At the ML-r²SCAN level, the Al-In-Ir-Pt compound Al3In7Ir5Pt6 (#187) shows a transport spin polarisation of 10 %.
According to ML-r²SCAN+U, Ca3Co3Fe2O12 (Pm) has a transport spin polarisation of 100 %.
At the ML-r²SCAN+U level, the silver copper iron oxide Ag2CuFeO4 (#12) shows a transport spin polarisation of 65 %.
According to ML-r²SCAN, the Li-Ni-Sn compound Li2NiSn2 (#141) has a transport spin polarisation of 23 %.
According to ML-r²SCAN, the Ti-Ir-Fe compound Ti2IrFe (#123) has a transport spin polarisation of 49 %.
According to ML-r²SCAN, the Ba-Y-Ni compound BaY2Ni9 (#160) has a transport spin polarisation of 9 %.
At the ML-r²SCAN level, the titanium chromium carbide Ti3CrC (#221) shows a transport spin polarisation of -33 %.
According to ML-r²SCAN, the V-Co-Mg compound V2Co4Mg3 (#47) has a transport spin polarisation of 24 %.
At the ML-r²SCAN level, Y4Ga6Cu8Ni2Au3 (#148) shows a transport spin polarisation of 11 %.
At the ML-r²SCAN level, the Ni-Co compound Ni3Co (#221) shows a transport spin polarisation of 42 %.
According to ML-r²SCAN, the Ba-Pu-Sn compound Ba2Pu3Sn4 (#14) has a transport spin polarisation of 61 %.
At the ML-r²SCAN level, Te7Co2Cu (#2) shows a transport spin polarisation of 50 %.
According to ML-r²SCAN, Sc3V4CoNi12Rh2 (P4/mmm) has a transport spin polarisation of 0 %.
According to ML-r²SCAN, the Ta-Zr-Fe compound Ta2ZrFe3 (#194) has a transport spin polarisation of 6 %.
At the ML-r²SCAN level, Ta2FeCoRh2Pt2 (P-4m2) shows a transport spin polarisation of 2 %.
According to ML-r²SCAN, CoPd2Pt (P4/mmm) has a transport spin polarisation of 25 %.
According to ML-r²SCAN, the Sc-Ti-Co compound ScTiCo2 (#123) has a transport spin polarisation of 65 %.
At the ML-r²SCAN level, the neodymium titanium iron phosphide Nd3Ti5Fe10P18 (#187) (remark: 4f moments left out) shows a transport spin polarisation of 3 %.
At the ML-r²SCAN level, the zirconium cobalt phosphide Zr3Co4P4 (#71) shows a transport spin polarisation of 14 %.
At the ML-r²SCAN+U level, the strontium iron ruthenium telluride Sr3Fe2RuTe9 (#164) shows a transport spin polarisation of 23 %.
According to ML-r²SCAN, Ti4CuC2S (#187) has a transport spin polarisation of 0 %.
At the ML-r²SCAN level, the La-Ni-Al compound La2NiAl (#123) shows a transport spin polarisation of 0 %.
According to ML-r²SCAN, NbWFe6 (P-6m2) has a transport spin polarisation of -3 %.
According to ML-r²SCAN, the Y-Rh-Ni compound Y5Rh2Ni (#140) has a transport spin polarisation of -6 %.